Surrogate-model predictions

estimated r2SCAN+rVV10 gives the RuAl (110)/hexagonal Co (0001) interface a work per unit area to separate the interface into two free surfaces of 4.1 J/m^2.
estimated r2SCAN+rVV10 gives the YGe (010)/tetragonal BaTiO₃ (210) interface (remark: this method failed a lab check: work of separation) a work per unit area to separate the interface into two free surfaces of 1.8 J/m^2.
estimated r2SCAN+rVV10 gives Pm-3m YAg(100) on Fm-3m HoS(100) a work per unit area to separate the interface into two free surfaces of 1.5 J/m^2.
estimated r2SCAN+rVV10 predicts that the MgAu (111)/Ba₂CaWO₆ (101) interface (remark: this method failed a lab check: work of separation) has a work per unit area to separate the interface into two free surfaces of 1.7 J/m^2.
estimated r2SCAN+rVV10 predicts that the Y₂BiO₂ (101)/V₃Sb (110) interface has a work per unit area to separate the interface into two free surfaces of 2.9 J/m^2.
estimated r2SCAN+rVV10 gives Cmcm InPO4(010) on P212121 BaSiO3(001) a work per unit area to separate the interface into two free surfaces of 0.8 J/m^2.
estimated r2SCAN+rVV10 predicts that Ga (010) in contact with quartz-type GeO₂ (0001) (remark: this method failed a lab check: a work of adhesion's change between two substrates) has a reversible work per unit area to separate the interface into two free surfaces of 0.3 J/m^2.
estimated r2SCAN+rVV10 predicts that the SmRh (100)/cubic ZrO₂ (110) interface (remark: this method failed a lab check: work of separation) has a work per unit area to separate the interface into two free surfaces of 2.4 J/m^2.
estimated r2SCAN+rVV10 predicts that I4/mcm Mo2B(101) on I-42d AgAlTe2(110) (remark: this method failed a lab check: work of separation) has a work per unit area to separate the interface into two free surfaces of 2.2 J/m^2.
estimated r2SCAN+rVV10 predicts that Pnma Cr3C(011) on Pm-3m TlCl(110) (remark: this method failed a lab check: work of separation) has a work per unit area to separate the interface into two free surfaces of 1.5 J/m^2.
estimated r2SCAN+rVV10 predicts that the TiAl (110)/MnSb (101̄0) interface has a work per unit area to separate the interface into two free surfaces of 2.2 J/m^2.
estimated r2SCAN+rVV10 gives the NiAl (110)/V₈N (100) interface a work per unit area to separate the interface into two free surfaces of 4.3 J/m^2.
estimated r2SCAN+rVV10 predicts that the Hf (0001)/LuIr₂ (111) interface has a work per unit area to separate the interface into two free surfaces of 6 J/m^2.
estimated r2SCAN+rVV10 predicts that P4/mbm Mo3B2(201) on P6/mmm BaAg5(10-10) has a work per unit area to separate the interface into two free surfaces of 2.4 J/m^2.
estimated r2SCAN+rVV10 gives the SrAg₅ (0001)/Ba₃P₂O₈ (0001) interface (remark: this method failed a lab check: work of separation) a work per unit area to separate the interface into two free surfaces of 0.7 J/m^2.
estimated r2SCAN+rVV10 predicts that P4/nmm PaAs2(001) on Im-3m Fe(100) has a work per unit area to separate the interface into two free surfaces of 3.9 J/m^2.